Estimated by a model fitted to DFT

α-quartz GeO2 (space group P3121), nearest-neighbor pair of a H_i interstitial and Mg on the Ge site / estimated HSE06 (remark: shallow levels aren't counted) / +1/0 ionization level above the VBM: 1.85 eV
baddeleyite-type HfO2, one Nb atom in place of a host Hf atom as a nearest neighbour of one Ag atom in place of a host Hf atom / ML-predicted HSE06 (remark: shallow levels aren't counted) / energy of the -3/-4 transition above the valence band top: 5.24 eV
monoclinic ZrO2 (space group P21/c), F on O's site next to Si on O's site / ML-estimated HSE06 / binding energy for all-neutral constituents: 2.26 eV
silicon, interstitial Mn with a single Se atom replacing Si as its nearest neighbour / ML-HSE06 / binding energy (positive if they attract) (Fermi level at mid-gap): 0.81 eV
3C-SiC, Cl on C moving with a neighbouring V_C, q = +3 / estimated r2SCAN / migration barrier: 5.13 eV
CaF2 (space group Fm-3m), N_F-Y_Ca complex / ML-predicted HSE06 / binding energy (positive if they attract) (N_F(+1) + Y_Ca(+1) → N_F–Y_Ca(+2)): -0.43 eV
wurtzite AlN, Al_i defect and C at a site normally held by N side by side / estimated HSE06 (remark: shallow levels aren't counted) / ε(+2/0) − E_V: 4.23 eV
sapphire (Al2O3), interstitial O in the first coordination shell of a single Na atom replacing Al / ML-estimated HSE06 (remark: shallow levels aren't counted) / transition level above valence band (0/-1): 1.63 eV
AlAs, substitutional Sr on the Al sublattice diffusing with a Al vacancy carrying total charge -4, zinc-blende / ML-predicted r2SCAN / energy barrier for diffusion (excluding formation): 2.35 eV
diamond, nearest-neighbour configuration of interstitial F and Bi occupying one C site / surrogate HSE06 (remark: shallow levels aren't counted) / transition level above valence band (0/-1): 4.64 eV
β-Si3N4, C(i)^+2 / surrogate r2SCAN / migration enthalpy: 0.97 eV
wurtzite GaN, nearest-neighbor pair of interstitial hydrogen and yttrium replacing a gallium atom / estimated HSE06 / binding energy of the complex formed via Y_Ga(0) + H_i(-1) → Y_Ga–H_i(-1): 0.55 eV